Values estimated by a neural network for materials that may not exist (not first-principles results)

At the ML-r2SCAN and HSE06 level, Hf2Fe2SnAuF18 [Pc, #7] shows a static ε_r of 8.4.

According to ML-r²SCAN, Sr3Pt2Si2 [Immm, #71] has a plasma frequency of 3.43 eV.

According to ML-HSE06 + SOC, the In0.75Ga0.25As0.1875P0.8125–AlAs heterointerface, (001) orientation, at the in-plane lattice constant of GaAs0.3125Sb0.6875 (remark: this method failed a lab check) has a CBM of the second layer relative to the first layer of 0.39 eV.

According to ML-r²SCAN, the (111) surface of Cs3As2Te4 [C2/c] has an E_surf of 0.12 J m⁻².

According to ML-r2SCAN with HSE06 band edges, a Ta self-interstitial in RbTaSe3 [Pnma, #62] (remark: further charges may be stable) has a (0/+) thermodynamic transition level above the valence band edge of 0.96 eV.

According to ML-r²SCAN, glassy Fe0.65Co0.25Si0.1 (remark: a learned potential made the glass) has a gravimetric density of 7.61 g/cm3.

According to ML-HSE, a-(Y₂O₃)₀.₅₄(SiO₂)₀.₃₈₇(Ta₂O₅)₀.₀₇₃ (remark: a learned potential made the glass) has an estimated E_g (with band tails) of 5.27 eV.

At the ML-HSE level, BaSnGe [Cmcm] shows an estimated band gap E_g of 0.00 eV.

According to ML-r2SCAN+rVV10 with HSE06 band edges, 1L PdSe2 in contact with Ru(0001) (remark: this method failed a lab check) has an n-type Schottky barrier of 1.07 eV.

At the ML-r2SCAN with HSE06's shift level, hafnium lanthanum silicon oxynitride glass (La/(Hf+La+Si) = 0.32, Si/(Hf+La+Si) = 0.11, N/(N+O) = 0.13) (remark: a learned potential made the glass; this method failed a lab check) shows an estimated Tauc optical gap of 4.28 eV.

According to ML-r2SCAN+rVV10 with HSE06 band edges, a NaBr(100)/SrMg2As2(0001) stack has a VBM of the film relative to the substrate of -3.28 eV.

At the ML-HSE level, CaLa2HfO6 [P21/c, #14] shows an estimated band gap E_g of 6.18 eV.

At the ML-r²SCAN level, C-Si glass (41 at.% Si, balance C, 2.115 g/cm3) (remark: a learned potential made the glass) shows a dielectric constant κ (static) of 10.8.

At the ML-r²SCAN level, an isolated Ga impurity in bcc Cr shows a heat of solution ΔH_sol from the pure element of -0.15 eV.

According to ML-r²SCAN, PrNdO3 [Pnma] (remark: without LO-TO splitting) has an ω_max(Γ) of 585 cm⁻¹.

According to ML-r²SCAN, a-ZrO2 with a crystalline Tl3TaN4 metal gate (remark: a learned potential made the glass; this method failed a lab check) has an effective work function of 4.12 eV.